Estimates, from a fitted model

For each compound: ML-estimated transverse sound velocity [m/s]; ML-estimated highest optical mode frequency [THz]; ML-estimated Young's modulus E [GPa]
Ba0.95Sr0.05TiO3 3624 17.3 191
SrCuSn 2242 5.37 67
La$_{3}$Al$_{5}$O$_{12}$ 3967 26.3 203
Ba$_{6}$Ge$_{25}$S$_{27}$ 2103 10.7 43.1
Ag$_{2}$Te$_{0.06}$S$_{0.94}$ 1149 8.71 28.2
Zr$_{1.12}$Sb$_{0.9}$Si$_{0.588}$Ir$_{0.392}$ 2872 10.6 181
ZrIrB 2826 17.2 252
Ba4ZrAs4 1980 7.21 51
Ti$_{3}$GeC$_{1.99}$O$_{0.01}$ 5071 20.1 323
CoMgP 3971 12.4 181
Ti$_{5}$O$_{2}$ 3842 15.1 199
Ti$_{0.6}$Te$_{0.4}$I$_{4}$O$_{12}$ 2044 26.4 53
AlCoSb 3022 8.91 153
IF3 1407 18.0 22.8
HoNi0.8Co0.2Sb 2618 6.28 143
Rb$_{4}$BaV$_{2}$S$_{8}$ 1793 15.3 25.8